Every entry in this file is a machine-learned estimate of what the listed functional would return, not a calculated or measured result. Some random noise has been added.

Method: ML-predicted r2SCAN+rVV10; property: relaxed work of separation (cost per unit area of detaching the film, with the impurity on the more favourable face); structure: the CuPd(110)-on-delafossite-type PdCoO2(01-12) interface carrying Zr at a coverage of 0.88 ML (remark: this method has passed no lab check, and failed one on pairs that react); value: 1.9 J/m².
With ML-predicted r2SCAN+rVV10, the film-substrate work of separation (including relaxation, with the impurity remaining on the surface where it is more stable) for the interface between TiN(001) and caesium chloride-type RuSi(110) containing 1.1e15 F atoms per square centimetre (remark: this method has passed no lab check, and failed one on pairs that react) is about 0.92 J/m².
The predicted impurity-modified work of separation for the interface between TiN(001) and C49-type TiSi2(001) containing O at an areal density of 12.7 nm^-2 (remark: this method has passed no lab check, and failed one on pairs that react), using ML-predicted r2SCAN+rVV10, is 1.7 J/m2.
The ML-predicted r2SCAN prediction for the relaxed work of adhesion of the Ir(001)/ruthenium diboride-type RuB2(110) interface after the addition of 4.6e14 atoms/cm² of H (remark: not checked against measurements) is 3.61 J/m².
System: a layer of Cu(001) on a substrate of RuB2(110) (ruthenium diboride structure) with a sheet density of 5.7e14 Cl atoms per cm² sandwiched between them (remark: this method has passed no lab check, and failed one on pairs that react); functional: ML-predicted r2SCAN+rVV10; relaxed work of separation: about 1.05 J/m².
The impurity-modified work of separation that ML-predicted r2SCAN+rVV10 assigns to Fe(110) on Sn-ended 211 MAX-type Zr2SnC(0001) with an amount of O equivalent to 0.67 ML trapped beneath the film (remark: this method has passed no lab check, and failed one on pairs that react) is about 0.6 J/m².
System: NiAl(110) on anti-CdI2-type Ta2C(01-12) with 0.50 ML of B trapped beneath the film (remark: this method has passed no lab check, and failed one on pairs that react); functional: ML-predicted r2SCAN+rVV10; relaxed adhesion energy (work per area to split the interface, minimized over which surface keeps the impurity): about 3.9 J/m².
The table lists the ML-predicted r2SCAN work of separation for Al(111)/TiSi-ended Ti5Si3(0001) (Mn5Si3 structure) with S at a coverage of 0.86 ML between film and substrate (remark: not checked against measurements) as 1.9 J/m2.
